Estimates, from a fitted model

For each compound: ML-estimated Debye temperature [K]; ML-estimated shear modulus [GPa]
GaHf2O3 [P-4m2]: 380 90
Ta0.74Fe0.26 [R-3m]: 300 90
AlPdSm: 230 29
B2NdV3: 500 90
MgO3Zr: 620 90
GaO2: 580 80
Cu2H2ORbSi3V3: 400 55
BaNiSe2: 240 22
CsCo0.5Fe1.5As2: 260 28
Li2Rh3Si2: 430 76
Pb1.96Bi0.04Pd: 150 20
FeS6V3 [P6322]: 390 48
AlCu2Si: 370 54
Ge2NaO6Yb: 420 48
FePtSi: 300 67
Mn0.05Zn0.95Sb: 240 31
Co2PbYb [Fm-3m]: 210 39
Sn4Pd2O: 200 29
PbSe2V: 170 24
Ru0.6Rh0.4S1.92: 470 90
PtP0.51Sn0.34Sb0.12Bi0.035: 190 36
CoNaTe2: 220 21
Pd0.02Mo0.98: 440 120
RhRu2Sb2 [I4/mmm]: 290 67